crystal; symmetry; functional; remark; predicted band gap [eV]
Na2TlSbTe3; P213; ML-HSE; -; 1.53
Co₃Ag₂Rh; P3̄, trigonal; ML-HSE; -; 0.00
Pr₄N₂Te₃; Pnma, orthorhombic; ML-HSE; 4f levels left out; 1.54
Be₈SiSn₄Ge₃N₁₆; P1̄, triclinic; ML-GW (G₀W₀@r2SCAN); -; 4.09
Ba₅Al₁₂S₂₃; C2/c, monoclinic; ML-HSEsol; -; 3.99
Sr₅TeS₄; I4/mmm, tetragonal; ML-HSE; -; 2.74
CuCoF₅; C2/c, monoclinic; ML-HSE; -; 3.83
C₁₆H₂₄N₆O₁₀; P1̄, triclinic; ML-HSE; -; 4.02
U₂PdI₂; R3̄m, rhombohedral; ML-HSE; -; 0.10
Zn2AlO2P; Cmc21; ML-evGW0; -; 3.27
Cs₅H₄Br; C2/m, monoclinic; ML-HSE; -; 3.60
ZnMnF₄; Pnc2, orthorhombic; ML-HSE; -; 4.55
Ag₂SnSeS₂; Imm2, orthorhombic; ML-GW (G₀W₀@r2SCAN); -; 0.72
Hg₂ScBiO₆; P2₁/c, monoclinic; ML-HSE06 with spin-orbit coupling; -; 1.93
Li2ZnHfO4; P21/c; ML-HSE; -; 5.21
Pb2Fe2O7; Fd-3m; ML-HSE; -; 1.32
Ba2AlAsS2; Pnma; ML-HSE; -; 1.79
Mg₂Sb₃(BF₄)₄F₉; P3, trigonal; ML-DD-r2SCANH with spin-orbit coupling; -; 9.15
Na₅WSbS₈; R3̄m, rhombohedral; ML-DD-RSH-CAM with spin-orbit coupling; -; 2.50
Bi₂Sb₂S₃; R3̄m, rhombohedral; ML-HSE; -; 0.16
LiInTe; R3̄m, rhombohedral; ML-GW (G₀W₀@r2SCAN); -; 1.07
K2Rb4Ag6Sn2GeTe12; Fmm2; ML-HSE; -; 0.92
SrPt4Sb2; P42/mnm; ML-HSE; -; 0.00
BaNdO2Br; I-42m; ML-HSE; 4f levels left out; 4.89
Al₃(SO₄)₂(OH)₅·2H₂O; P1, triclinic; ML-HSE; -; 7.56
Cu₃MnSe₄; P4̄3m, cubic; ML-HSE; -; 0.00
NaAg₃Hf₂O₆; P6₃22, hexagonal; ML-HSE; -; 3.37
AgUO₂(BO₃); Pbcm, orthorhombic; ML-HSE; -; 3.29
Sn₂SiSe₄; Cm, monoclinic; ML-HSE; -; 0.76
FeNiAs₆; C2/m, monoclinic; ML-HSE; -; 0.05
Ba₇Mg₆SnAs₁₀; P4₂/nmc, tetragonal; ML-HSE; -; 1.00
K2MnCr2Se6; C2/m; ML-HSE; -; 0.71